Machine-learning estimates, not calculations

Calculations on vacancy-mediated As diffusion on the O sublattice in Al2O3 (R-3c) (corundum, q = -1) with ML-estimated r2SCAN yield a migration barrier of 4.81 eV. Calculations on vacancy-mediated P diffusion on the Pt sublattice in Pt (Fm-3m) (fcc) with ML-estimated r2SCAN yield a migration barrier of 0.72 eV. With estimated r2SCAN, we obtain for vacancy-mediated P diffusion on the O sublattice in Ga2O3 (C2/m) (β-phase, q = -1) a migration barrier of 3.74 eV. Calculations on H diffusing interstitially in ZnTe (F-43m) (zinc-blende, q = +1) with estimated r2SCAN yield a migration barrier of 0.53 eV. Calculations on Cu diffusing interstitially in BAs (F-43m) (zinc-blende, q = -1) with estimated HSE06 yield a migration barrier of 1.18 eV. Calculations on Sb diffusing interstitially in Sc2O3 (Ia-3) (bixbyite, q = +1) with surrogate r2SCAN yield a migration barrier of 1.34 eV. Calculations on vacancy-mediated Co diffusion on the C sublattice in C (Fd-3m) (diamond-cubic, q = +2) with ML-estimated r2SCAN yield a migration barrier of 7.11 eV. With surrogate r2SCAN, we obtain for vanadium migration by the interstitial mechanism in InP (F-43m) (zinc-blende, charge +4) a migration barrier of 1.94 eV. Calculations on As diffusing interstitially in ZrO2 (P42/nmc) (tetragonal, q = +3) with estimated r2SCAN yield a migration barrier of 2.02 eV. Calculations on vacancy-mediated Ta diffusion on the In sublattice in In2O3 (Ia-3) (bixbyite, q = -3) with ML-estimated r2SCAN yield a migration barrier of 2.85 eV. With surrogate r2SCAN, we obtain for vacancy-mediated Ni diffusion on the Ga sublattice in GaSb (F-43m) (zinc-blende, q = 0) a migration barrier of 1.44 eV. With ML-estimated r2SCAN, we obtain for vacancy-mediated I diffusion on the C sublattice in SiC (P63mc) (4H, q = -1) a migration barrier of 4.84 eV. With ML-estimated HSE06, we obtain for vacancy-mediated Be diffusion on the Ge sublattice in GeO2 (P42/mnm) (rutile, q = -6) a migration barrier of 2.25 eV. With surrogate HSE06, we obtain for I diffusing interstitially in TiO2 (I41/amd) (anatase, q = -1) a migration barrier of 0.94 eV. With ML-predicted r2SCAN, we obtain for W diffusing interstitially in AlLaO3 (R-3c) (rhombohedral, q = +1) a migration barrier of 1.69 eV. Calculations on vacancy-mediated Cu diffusion on the Ge sublattice in Ge (Fd-3m) (diamond-cubic, q = +2) with ML-predicted HSE06 yield a migration barrier of 1.04 eV. With surrogate r2SCAN, we obtain for Zr migration by the vacancy mechanism in ZnSe (F-43m) (zinc-blende, on Zn's site, paired with a vacancy of Zn, charge 0) a migration barrier of 1.61 eV. With ML-predicted r2SCAN, we obtain for C migration by the vacancy mechanism in GaP (F-43m) (zinc-blende, on P's site, paired with a vacancy of P, charge +2) a migration barrier of 2.55 eV. Calculations on F migration by the interstitial mechanism in MoS2 (P63/mmc) (bulk 2H, charge +1) with ML-r2SCAN yield a migration barrier of 1.27 eV. Calculations on Sb diffusing interstitially in CaF2 (Fm-3m) (fluorite-type, q = +1) with ML-estimated r2SCAN yield a migration barrier of 1.17 eV. Calculations on Fe diffusing interstitially in HfSiO4 (I41/amd) (zircon-type, q = +2) with estimated r2SCAN yield a migration barrier of 0.66 eV. With ML-predicted r2SCAN, we obtain for Na migration by the interstitial mechanism in LiTaO3 (R3c) (rhombohedral, charge +1) a migration barrier of 1.44 eV. With ML-predicted r2SCAN, we obtain for vacancy-mediated Pt diffusion on the Nb sublattice in Nb (Im-3m) (bcc) a migration barrier of 1.45 eV. With ML-predicted r2SCAN, we obtain for Mo diffusing interstitially in GaN (P63mc) (wurtzite, q = +4) a migration barrier of 1.72 eV. Calculations on Si diffusing interstitially in HfO2 (P21/c) (monoclinic, q = -2) with ML-estimated HSE06 yield a migration barrier of 1.99 eV. Calculations on Pd diffusing interstitially in WSe2 (P63/mmc) (bulk 2H, q = 0) with ML-predicted r2SCAN yield a migration barrier of 1.03 eV. With ML-predicted HSE06, we obtain for Ag migration by the interstitial mechanism in MgO (Fm-3m) (rock-salt, charge 0) a migration barrier of 0.34 eV. With ML-estimated HSE06, we obtain for P migration by the interstitial mechanism in YOF (R-3m) (rhombohedral, charge +3) a migration barrier of 1.52 eV. With ML-predicted HSE06, we obtain for Au diffusing interstitially in Si (Fd-3m) (diamond-cubic, q = -1) a migration barrier of 0.65 eV. Calculations on Ti migration by the interstitial mechanism in AlN (P63mc) (wurtzite, charge +3) with ML-estimated r2SCAN yield a migration barrier of 2.05 eV. With ML-estimated HSE06, we obtain for As migration by the interstitial mechanism in InGaZnO4 (P2/m) (ordered crystalline, charge +5) a migration barrier of 1.96 eV. With ML-r2SCAN, we obtain for I diffusing interstitially in GaAs (F-43m) (zinc-blende, q = -1) a migration barrier of 0.94 eV.